# Surrogate-model predictions for possibly hypothetical materials

* ThOs4Sb12 (space group Im-3): ML-r2SCAN σ$_{abs}$/V for a small spherical nanoparticle in water at λ = 700–1350 nm 1.88 μm²/μm³
* Ni1 Pd1 Zn1 (space group No. 63): ML-r2SCAN σ$_{abs}$/V for a small spherical nanoparticle in water at λ = 700–1350 nm 4.85 μm²/μm³
* Zr2Ni2Sn (space group Immm): ML-r2SCAN σ$_{abs}$/V for a small spherical nanoparticle in water at λ = 700–1350 nm 5.50 μm²/μm³
* La2YFe4Ga3 (space group P-4m2): ML-r2SCAN σ$_{abs}$/V for a small spherical nanoparticle in water at λ = 700–1350 nm 5.07 μm²/μm³